Machine-learning estimates, not calculations

[surrogate HSE06] hafnon (hafnium silicate), B–Al defect pair (B(Si)–Al(Si)) (remark: shallow levels aren't counted): transition level above valence band (+1/0) = 0.54 eV
[ML-HSE06] α-Al2O3 (R-3c), Fe on Al's site next to N on O's site (remark: shallow levels aren't counted): transition level above valence band (-2/-3) = 8.08 eV
[surrogate HSE06] diamond-cubic Ge (Fd-3m), B on Ge's site next to interstitial N (remark: shallow levels aren't counted): transition level above valence band (0/-1) = 0.69 eV
[surrogate HSE06] monoclinic HfO2 (P21/c), Ca on Hf's site next to Na on Hf's site (remark: shallow levels aren't counted): transition level above valence band (-3/-5) = 2.47 eV
[ML-predicted HSE06] C (Fd-3m), Si on C's site next to interstitial N (remark: shallow levels aren't counted): transition level above valence band (+1/0) = 1.77 eV
[surrogate HSE06] diamond cubic Si (Fd-3m), Ag on Si's site next to interstitial Cl (remark: shallow levels aren't counted): transition level above valence band (0/-1) = 0.9 eV
[ML-HSE06] low quartz (silica), vacancy–As defect pair (V(Si)–As(O)) (remark: shallow levels aren't counted): transition level above valence band (+2/+1) = 1.72 eV
[ML-HSE06] cassiterite (tin dioxide), Mo–As defect pair (Mo(Sn)–As(Sn)) (remark: shallow levels aren't counted): transition level above valence band (+2/+1) = 1.99 eV